ordered Mg0.75Zn0.25O [Pm-3m, #221], point defect Ni_Mg / ML-HSE06 (remark: further charges may be stable) / acceptor level (0/-) above Ev 3.91 eV
ZnGeAsP [Cc, #9], point defect Eu_Zn / ML-r2SCAN with HSE06 band edges (remark: further charges may be stable) / donor level (+/0) above Ev 0.39 eV
amorphous Si63Zr19Y18 oxide / ML-r2SCAN+rVV10 (remark: a learned potential made the glass) / Young's modulus of elasticity 81 GPa
Li6PS5I [C2, #5] / ML-HSEsol / εs 7.4
amorphous Ge30Sb40S30 (at.%) / ML-r2SCAN (remark: a learned potential made the glass) / static dielectric constant 27.7
amorphous Si0.6Hf0.4O2 on GaAs / ML-r2SCAN with hybrid band edges (remark: a learned potential made the glass; this method failed a lab check) / electron barrier height 3.11 eV
strontium lutetium bismuth oxide Sr12Lu23BiO48 [Cm, #8], (021) surface / ML-r2SCAN / surface formation energy 1.13 J/m2
amorphous (SnO2)0.581(In2O3)0.163(PbO)0.14(MgO)0.116 / ML-r2SCAN+rVV10 (remark: a learned potential made the glass) / Young's modulus of elasticity 103 GPa
titanium digermanide/InAlP2 (110) interface / ML-r2SCAN / energy per unit interface area 0.91 J/m2
Na2UCu3Te2Se(010) slab [P-1, #2] / ML-r2SCAN / VBM depth below vacuum 3.31 eV
ordered Mg0.75Zn0.25Cl2(10-14) slab [R-3m, #166] / ML-r2SCAN+rVV10 / VBM depth below vacuum 7.78 eV
molybdenum monoboride/silicon (111) interface / ML-r2SCAN with HSE06 band edges (remark: this method failed a lab check) / electron Schottky barrier 0.59 eV
lead (111)/ruthenium diboride-structured ruthenium diboride (210) / ML-r2SCAN+rVV10 (remark: this method failed a lab check) / interfacial cleavage energy 1.65 J/m2
YPd2Sn intermetallic [P6_3/mmc, #194] / ML-r2SCAN / B0 113 GPa
sodium cobalt gold oxide Na4CoAuO5 [Cmcm, #63] / ML-r2SCAN+U / me* 13.2 m_e
hexagonal tungsten carbide (10-10)/cubic scandium oxide (110) / ML-r2SCAN+rVV10 with HSE06 band edges (remark: this method failed a lab check) / electron Schottky barrier 2.27 eV
amorphous Ga33Ge32Sb6S29 (at.%) / ML-r2SCAN with HSE06's shift (remark: a learned potential made the glass; this method failed a lab check) / estimated optical gap E_opt from Tauc extrapolation 0.80 eV
SrTaO2N [Ama2], N on Ta's site / ML-HSE06 (remark: further charges may be stable) / donor level (+/0) above Ev 0.65 eV
KBaBiUO7 [Imma, #74], temperature: 300 / ML-r2SCAN / Tr(κL)/3 of the isotopically pure material at 300 K (BTE, r2SCAN functional) 1.74 W/m-K
junction between β-Sc0.75Al1.25O3 and β-In0.25Al0.75GaO3, pseudomorphic on β-In2O3(010) / an ML model of a dielectric-dependent hybrid + SOC (remark: this method failed a lab check) / conduction-band offset (β-Al0.75In0.25GaO3 minus β-Al1.25Sc0.75O3) -1.12 eV
CaHfO3/Y0.5Bi0.5ScO3 on KTa0.75Nb0.25O3(001) / an ML model of a dielectric-dependent hybrid + SOC (remark: this method failed a lab check) / conduction-band offset (Y0.5Bi0.5ScO3 minus CaHfO3) -1.09 eV
monolayer GaTe on Sc(0001) / ML-r2SCAN+rVV10 with HSE06 band edges (remark: this method failed a lab check) / electron Schottky barrier 0.90 eV
Si3Tl(100) slab [I4/mmm, #139] / ML-r2SCAN / work function 4.21 eV
MnP4 [C2221], at 300 K / ML-r2SCAN / isotopically pure lattice thermal conductivity 36 W/m-K